Compound & Space group & Case & Theory & Remark & Result \\
\hline
TmMoCo$_4$ & F$\bar{4}$3m, #216 & - & ML-PBEsol & - & electrical resistivity at 300 K 62 uOhm cm \\
amorphous GaHfBO$_x$N$_y$ (Ga:Hf:B = 51:30:19, O:N = 50:50) & - & - & ML-r²SCAN & a learned potential made the glass & static k value 15.0 \\
(211) La$_3$Ti$_7$CuPd surface & Pm$\bar{3}$m, #221 & - & ML-r²SCAN & - & workfunction 3.13 eV \\
I4/mmm Ca4Sb2O(001) on P63/mmc MoS2(0001) & - & - & ML-r2SCAN+rVV10 with HSE06 band edges & - & ΔE$_v$ (Ca$_4$Sb$_2$O relative to MoS$_2$) 1.17 eV \\
(001) Y$_2$ErGa$_6$AgO$_{14}$ surface & I4$_1$/amd, #141 & from the bulk band edges & ML-HSE06 & 4f levels left out & ionisation energy 6.46 eV \\
InGaP$_2$(001)/VPd$_3$ interface & - & - & ML-r2SCAN with HSE06 band edges & this method failed a lab check & n-type barrier height 0.88 eV \\
Sb & R$\bar{3}$m, #166 & dilute Cr impurity & ML-r2SCAN+rVV10 & - & enthalpy of dissolution of the solute from its elemental form 1.01 eV \\
Zr4TaTi2Rh10 & Pmmm & - & ML-r²SCAN & - & plasma energy ħω_p 3.21 eV \\